Learned estimates of DFT results for real and hypothetical materials (not first-principles results)

ML-r²SCAN+U+rVV10 run on CrGaFeIrI12 [P-31c] finished: m_e* = 4.7 mₑ
ML-r²SCAN run on Al3InSi16P4 [C2] finished: mean linear CTE at 300 K = 3.9 ppm/°C